Estimates for ideal, clean interfaces

According to estimated r2SCAN+rVV10, Cmcm Hf3AlN(001) on I41md NbP(101) has a work of separation of 4.7 J/m².

At the estimated r2SCAN+rVV10 level, a film of rhombohedral CuGaO2 (01-12) on perovskite SrBiO3 (010) shows a work of separation of 1.5 J/m².

According to estimated r2SCAN+rVV10, the Zr (0001)/Pd2Si (10−11) interface (remark: this method has passed no lab check, and failed one on pairs that react) has a work of separation of 3.8 J/m².

According to estimated r2SCAN+rVV10, Al(001) on C(0001) (graphite structure) (remark: this method failed its lab check) has a work of separation of 0.3 J/m².

At the estimated r2SCAN+rVV10 level, a film of rock-salt HgPo (110) on hexagonal InN (11-20) (remark: this method failed a lab check: work of separation) shows a work of separation of 1.2 J/m².

According to estimated r2SCAN+rVV10, Cr(110) on PdSi(111) (MnP structure) (remark: this method has passed no lab check, and failed one on pairs that react) has a work of separation of 3.6 J/m².

According to estimated r2SCAN+rVV10, a film of cubic GaSb (110) on rhombohedral RbDyO2 (0001) has a work of separation of 0.3 J/m².

At the estimated r2SCAN+rVV10 level, P63/mmc Ta3AlC2(0001) on P63/mmc Ti(0001) shows a work of separation of 5.9 J/m².

At the estimated r2SCAN+rVV10 level, Immm CsS(010) on P63mc CdBr2(0001) [4H polytype] shows a work of separation of 0.2 J/m².

At the estimated r2SCAN+rVV10 level, I-4 Ni3P(100) on Pm-3m RuAl(100) shows a work of separation of 5.1 J/m².

According to estimated r2SCAN+rVV10, a film of orthorhombic YGe (111) on tetragonal VNi3 (001) has a work of separation of 3.2 J/m².

According to estimated r2SCAN+rVV10, the K (110)/Ti2N (101) interface (remark: this method has passed no lab check, and failed one on pairs that react) has a work of separation of 0.8 J/m².

At the estimated r2SCAN+rVV10 level, the CoAl (110)/Al2SiO5 (001) interface (remark: this method failed a lab check: a work of adhesion's change between two substrates) shows a work of separation of 1.1 J/m².

According to estimated r2SCAN+rVV10, a film of orthorhombic HfSi (210) on orthorhombic Ru5Si3 (010) has a work of separation of 3.5 J/m².

According to estimated r2SCAN+rVV10, a film of tetragonal TiAl (110) on trirutile ZnSb2O6 (100) (remark: this method failed a lab check: work of separation) has a work of separation of 3.8 J/m².

At the estimated r2SCAN+rVV10 level, a film of hexagonal Ti (0001) on cubic CoGa (111) shows a work of separation of 5.2 J/m².

At the estimated r2SCAN+rVV10 level, Fd-3m YIr2(111) on P21/m ZrSe3(001) (remark: this method failed a lab check: work of separation) shows a work of separation of 2.2 J/m².

According to estimated r2SCAN+rVV10, a film of trigonal Ti3O (0001) on orthorhombic YGe (001) has a work of separation of 2.8 J/m².

At the estimated r2SCAN+rVV10 level, the Pd (001)/C54-structured TiSi2 (001) interface (remark: this method has passed no lab check, and failed one on pairs that react) shows a work of separation of 4.5 J/m².